According to ML-r2SCAN, yttrium hydroxysulfate (P2₁/c) has an elastic constant C13 of 56 GPa. At the ML-r2SCAN level, YSc₂Ge₉ (P4/mmm) shows an elastic constant C13 of 59 GPa. At the ML-r2SCAN level, La₂AuNi₃ (P6₃/mmc) shows an elastic constant C13 of 76 GPa. At the ML-r2SCAN level, Gd₂Hf₃Mn₆Al₆Si₄Ag (P1) shows an elastic constant C13 of 49 GPa. At the ML-r2SCAN level, Mo₃Rh₄Ge (I4/mmm) shows an elastic constant C13 of 202 GPa. According to ML-r2SCAN, Ni₄Ge₃P (Pm) has an elastic constant C13 of 111 GPa. At the ML-r2SCAN+U level, CsCuCrF₆ (C2/c) shows an elastic constant C13 of 25 GPa. At the ML-r2SCAN level, MnNi₄Al₃ (R-3m) shows an elastic constant C13 of 84 GPa.